Estimates, from a fitted model

# ML-estimated band gap [eV]; ML-estimated hardness [GPa]; ML-estimated Young modulus [GPa]; ML-estimated Debye temperature θ_D [K]; ML-estimated high-frequency dielectric constant
Cs3 In1 Sb2 1.00 1.14 16.9 112 7.0
beryllium diphosphide 1.70 10.6 163 675 8.4
AlAs$_{0.09}$Sb$_{0.91}$ 1.61 4.10 77 301 9.9
SBr4 2.40 0.471 12.5 116 4.99
O4 Si1 Te1 4.63 6.9 96 402 3.72
CsYGeO4 5.38 5.4 90 335 3.15
Cu3 In3 S8 Zn2 1.82 2.79 73 282 6.5
Al$_{1.22}$Ga$_{0.78}$O$_{3}$ (R$\bar{3}$c) 7.06 18.9 360 812 3.31
Cd3Te2Cl2 2.57 0.81 31.8 150 5.4
Co1 I1 N1 Sr1 1.51 3.22 58 210 5.5
Li2 Rb1 Sb1 1.42 1.51 30.2 222 6.0
Na2 O16 P4 Zn5 5.30 4.92 68 404 2.57
Ca2 Cl2 O2 Zn1 4.21 2.75 88 380 3.43
Mn$_{1.5}$O$_{1.5}$Zn$_{0.99}$N 1.67 7.6 165 461 6.5
Zn$_{0.7}$Mg$_{0.3}$Ga$_{2}$O$_{4}$ 4.63 12.1 211 549 3.50
Br2 O6 Pd1 1.83 2.34 31.1 205 4.12